Estimates, from a fitted model

For each compound: ML-estimated melting point [kelvins]; ML-estimated thermal conductivity [W/(m K)]; ML-estimated formation enthalpy [eV/atom]; ML-estimated average atomic volume [Å³ per atom]; ML-estimated bulk modulus [GPa]
Ca2PBr2F5 650, 1.2, -2.94, 19.82, 24.1
Fe5P3 1500, 4.6, -0.48, 11.44, 175
NiCu3Eu 1100, 33, -0.14, 15.60, 85
I2O7 460, 5.6, -0.14, 14.39, 28.2
CsI5Sn2 640, 0.37, -0.82, 41.6, 12.0
TlAlAs2 1100, 3.8, -0.28, 25.6, 64
PdTl4 590, 17, -0.13, 25.1, 44.4
AsCl5 [No. 194] 250, 1.3, -0.58, 29.1, 7.4
Y2SrF8 1400, 2.7, -4.41, 13.25, 89
ZnIn3 460, 74, -0.03, 23.3, 46.5
SnHgNa2S4 990, 1.3, -0.79, 26.1, 26.5
HfRu2 2300, 11, -0.40, 16.01, 243
Ru2PtBr10 500, 1.0, -0.43, 29.5, 12.1
BeTe0.99S0.01 [F-43m] 1800, 40, -0.49, 22.1, 66
TlZr3 1800, 13, -0.26, 22.2, 99
ordered Mg0.5Zn1.5Ag3 950, 100, -0.11, 16.37, 95
CrS3 1100, 5.2, -0.63, 17.48, 48.6
MnTi 1700, 23, -0.27, 14.03, 128
Hg3Re8O28 880, 2.5, -1.43, 16.15, 36.9
Ag2Y [No. 74] 1300, 50, -0.28, 21.2, 76
SnICl 540, 0.67, -0.81, 31.5, 21.5
ZnCs6O4 [No. 186] 870, 0.67, -1.38, 27.4, 25.7
SF2 240, 1.8, -1.43, 16.95, 9.9
HgRbCl3 630, 0.8, -1.41, 30.0, 26.1
FeMn 1600, 28, -0.03, 11.99, 136
K3P2I9 [No. 164] 700, 0.42, -0.78, 40.7, 12.0
CaBrCl 1000, 1.8, -2.57, 30.0, 21.2
Y0.01Sc0.99 1800, 16, -0.14, 25.1, 56
ScSr2 1000, 6.6, 0.06, 43.3, 19.0
NiH2Br4 530, 1.6, -0.61, 21.1, 15.5
Fe2RbP2 1400, 5.4, -0.55, 19.79, 49.2
ZnGa10Bi4O22 1400, 2.6, -1.89, 12.53, 106